ML-r²SCAN+rVV10 with HSE06 band edges predicts that ML WSi2N4 on a Td-WTe2 electrode (remark: this method failed a lab check) has an electron barrier of 1.58 eV.

ML-HSE06 + SOC gives the InGaAs (In content 43.75%)/Al0.375Ga0.625As0.8125P0.125Sb0.0625 interface grown on In0.25Al0.75As(001) (remark: this method failed a lab check) an electron barrier from the first layer into the second of 0.64 eV.

ML-r²SCAN predicts that NbPd9Si2 (P4/mmm) has a bulk modulus of 200 GPa.

ML-r²SCAN+rVV10 predicts that ML PtS2 on an As (01-12) electrode has a unrelaxed work of separation of 0.37 J/m².

ML-HSE gives CoBi3Ir2Se9 (Imm2) an electronic permittivity of 16.1.

an ML model of the study of a defect (r²SCAN+rVV10, against HSE06's band edges) predicts that the H interstitial in HgCd3Te4 (I-42m) (remark: further charges may be stable) has a defect's formation energy in mid-gap, under the growth that favours it of 1.64 eV.

ML-r²SCAN+rVV10 gives a GeS (100)/IrSi (101) stack (remark: this method failed a lab check) a work of separation of 1.28 J/m².

ML-r²SCAN+rVV10 predicts that melt-quenched amorphous Mg20.2Si13.2La6.2B4.4O43.1N12.9 (remark: a learned potential made the glass) has a formation energy of -2.62 eV/atom.

ML-r²SCAN predicts that the (1 1 2) surface plane of Co2Rh (I4/mmm) has a work function of 4.53 eV.

ML-r²SCAN predicts that a neutral missing Cd atom in Ca3MgCdO5 (Cm) (Cd-rich limit) has a formation energy of 4.39 eV.

ML-r²SCAN+U and HSE06 gives Ra2LaCr3MoO14 (P21) an electronic permittivity of 3.69.

ML-r²SCAN gives 3C-SiC (110) contacted by AuGa2 an interface energy of 1.91 J/m².